A fitted model's guesses for possibly hypothetical materials:

With ML-DFT (r2SCAN), we obtain for non-crystalline Cu78Hf13Au7Mg2 (remark: a learned potential made the glass; the modulus is about 15% above a fully relaxed glass's) an E-modulus of 91 GPa.
With ML-r2SCAN+rVV10, we obtain for B45Se36Te12Sb7 glass (remark: a learned potential made the glass) an E-modulus of 39.8 GPa.
With ML-DFT (r2SCAN), we obtain for non-crystalline Hf51Ta26Ir23 (remark: a learned potential made the glass; the modulus is about 15% above a fully relaxed glass's) an E-modulus of 120 GPa.
Calculations on SiO2-Y2O3 glass (27.4 mol% Y2O3, balance SiO2) with ML-r2SCAN+rVV10 (remark: a learned potential made the glass) yield an E-modulus of 88 GPa.
Calculations on amorphous Ni49Co43Si8 with ML-DFT (r2SCAN) (remark: a learned potential made the glass; the modulus is about 15% above a fully relaxed glass's) yield an E-modulus of 142 GPa.
With ML-r2SCAN+rVV10, we obtain for Nb2O5-GeO2-ZnO glass (33.5 mol% ZnO and 29 mol% Nb2O5, balance GeO2) (remark: a learned potential made the glass) an E-modulus of 70 GPa.
With ML-DFT (r2SCAN), we obtain for non-crystalline Ta75B18Co7 (remark: a learned potential made the glass; the modulus is about 15% above a fully relaxed glass's) an E-modulus of 182 GPa.
Calculations on amorphous Sn62B38 oxynitride with 34% N with ML-r2SCAN+rVV10 (remark: a learned potential made the glass) yield an E-modulus of 93 GPa.